Estimated by a model fitted to DFT

With ML-estimated r2SCAN+rVV10, we obtain for P63/mmc Os(10-11) on Cmc21 WP2(010) a separation work of 3.86 J m⁻².
With ML-estimated r2SCAN+rVV10, we obtain for the platinum manganese (110)/La2TiO5(001) interface (remark: this method failed a lab check: work of separation) a separation work of 1.87 J m⁻².